{"formula": "67.1GeO2–16.5Ta2O5–11PbO–5.5La2O3 glass (mol%)", "xc": "ML-r²SCAN+rVV10", "remark": "a learned potential made the glass", "formation energy per atom (E_form) [eV per atom]": -2.29}
{"formula": "AgRhO2", "sg": "#166", "case": "Sr(Ag) center, under the most favorable growth conditions for the defect", "xc": "ML-r²SCAN with HSE06 band edges", "remark": "further charges may be stable", "formation energy (EF = Eg/2) [eV]": 3.02}
{"formula": "InRuO3", "sg": "#12", "case": "(11-1) facet", "xc": "ML-DFT-r2SCAN", "surface formation energy [J/m^2]": 1.18}
{"formula": "P4/nmm PrOI (001) on a P6_3/mmc Ti2AlC (0001) substrate", "xc": "ML-r²SCAN+rVV10", "remark": "this method failed a lab check", "work of separation W_sep [J/m^2]": 1.07}
{"formula": "amorphous Y58P37Ga5 oxide", "xc": "ML-DFT-r2SCAN", "remark": "a learned potential made the glass", "zero-frequency dielectric constant": 11.8}
{"formula": "Sr2RhSe3F", "sg": "#62", "case": "neutral v(Sr) center, in the strontium-rich limit", "xc": "ML-DFT-r2SCAN", "defect formation enthalpy ΔHf [eV]": 6.34}
{"formula": "SrGdAl3O7", "sg": "#4", "xc": "ML-DFT-r2SCAN", "εs": 10.5}
{"formula": "AgNiTaO4", "sg": "#91", "xc": "ML-DFT-HSE06", "predicted band gap [eV]": 3.48}
{"formula": "AlIrV2O8", "sg": "#35", "case": "(010) facet", "xc": "ML-DFT-r2SCAN", "IP [eV]": 6.39}
{"formula": "largely disordered Ru3Sb on amorphous HfO2", "xc": "ML-DFT-r2SCAN", "remark": "a learned potential made the glass", "unrelaxed work of separation [J/m^2]": 1.00}
{"formula": "Ga0.625In0.375As/In0.3125Al0.25Ga0.4375As0.8125Sb0.1875 interface on GaSb(001)", "xc": "ML-HSE06 + SOC", "remark": "this method failed a lab check", "VBO (In0.375Ga0.625As − In0.3125Al0.25Ga0.4375As0.8125Sb0.1875) [eV]": 0.01}
{"formula": "Ag (001) coating on lithiophosphate-type Li3PO4 (110)", "xc": "ML-r²SCAN+rVV10 with HSE06 band edges", "electron Schottky barrier [eV]": 4.61}
{"formula": "Ba2SrS3", "sg": "Immm", "case": "(103) surface", "xc": "ML-r²SCAN+rVV10", "IP [eV]": 4.46}
{"formula": "75Ga2O3–25Y2O3 glass (mol%)", "xc": "ML-r²SCAN+rVV10", "remark": "a learned potential made the glass", "mass density (ρ) [g/cc]": 5.20}
{"formula": "Al3GaN4", "sg": "#8", "case": "N(Ga) center", "xc": "ML-DD-RSH-CAM", "remark": "further charges may be stable", "donor level (+/0) above Ev [eV]": 2.69}
{"formula": "AlAs0.5625Sb0.4375/AlP0.5Sb0.5 on CdS0.125Se0.875(110)", "xc": "ML-HSE06 + SOC", "remark": "this method failed a lab check", "VBO (AlAs0.5625Sb0.4375 − AlP0.5Sb0.5) [eV]": 0.02}
{"formula": "monolayer ZrS2 in contact with Sn (100)", "xc": "ML-r²SCAN+rVV10 with HSE06 band edges", "remark": "this method failed a lab check", "electron Schottky barrier [eV]": 0.32}
{"formula": "Ca3Sc2In4I16F8", "sg": "#15", "xc": "ML-r²SCAN+rVV10", "enthalpy of formation [eV per atom]": -2.01}
{"formula": "Cd2Hf2SbP3", "sg": "#5", "case": "(100) facet, from the bulk band edges", "xc": "ML-r²SCAN+rVV10", "IP [eV]": 5.03}
{"formula": "La8Ir5Pd", "sg": "#82", "xc": "ML-DFT-r2SCAN", "elastic shear modulus [GPa]": 18.5}
{"formula": "Li5La3Al4Ag6Te16", "sg": "#148", "xc": "ML-vdW-DF3-opt2", "predicted band gap [eV]": 1.36}
{"formula": "monolayer α-In2Se3 (octahedral In down) on VSe2", "xc": "ML-r²SCAN+rVV10 with HSE06 band edges", "remark": "this method failed a lab check", "electron Schottky barrier [eV]": -0.03}
{"formula": "K2NiSnSe4", "sg": "I4/mcm", "xc": "ML-r²SCAN and r²SCAN+rVV10", "εs": 9.0}
{"formula": "RaV3O8", "sg": "#2", "case": "temp. 300 K", "xc": "ML-r²SCAN+U", "isotope-pure lattice thermal conductivity (LTC) [W/m-K]": 1.86}
{"formula": "GaNO4", "sg": "#152", "case": "(01-12) facet", "xc": "ML-DFT-r2SCAN", "IP [eV]": 8.07}
{"formula": "P-3m1 ZrTe2 (0001) on a P-31m Ta2N (0001) substrate", "xc": "ML-r²SCAN+rVV10", "remark": "this method failed a lab check", "work of separation W_sep [J/m^2]": 1.90}
{"formula": "Ag2NbO3", "sg": "#157", "xc": "ML-DFT-r2SCAN", "predicted band gap [eV]": 0.00}
{"formula": "CaAlSi2", "sg": "#164", "xc": "ML-DFT-r2SCAN", "elastic shear modulus [GPa]": 40.7}
{"formula": "monolayer BiOCl in contact with VN (100)", "xc": "ML-r²SCAN+rVV10", "unrelaxed work of separation W_sep [J/m^2]": 0.42}
{"formula": "InNb4O3", "sg": "#194", "case": "(20-21) facet", "xc": "ML-DFT-r2SCAN", "surface formation energy [J/m^2]": 1.61}
{"formula": "amorphous Si35Ge20Se45", "xc": "ML-r²SCAN with HSE06's shift", "remark": "a learned potential made the glass; this method failed a lab check", "predicted Tauc gap energy ET [eV]": 1.37}
{"formula": "C7H3N2O6Rb", "sg": "#15", "xc": "ML-r²SCAN+rVV10", "CBM effective mass [m_0]": 6.1}